Estimated by a model fitted to DFT

When Bi(0001)/YTaO₄(1̄11) is calculated with estimated r2SCAN+rVV10 (remark: this method failed a lab check: a work of adhesion's change between two substrates), the work of interfacial separation per unit area is 0.33 J/m2.
We ran estimated r2SCAN+rVV10 on I4/mcm TiSb2(101) on Fm-3m ThGe(100) and found that its interface separation energy is 1.57 J/m2.
We ran estimated r2SCAN+rVV10 on Im3̄m Cs(110) on top of Cmcm CsCuO(100) (remark: this method failed a lab check: work of separation) and found that its interface separation energy is 0.37 J/m2.
When I4̄2d CuGaTe₂(110) on top of R3̄m KPrS₂(101̄4) is calculated with estimated r2SCAN+rVV10, the interface separation energy is 0.41 J/m2.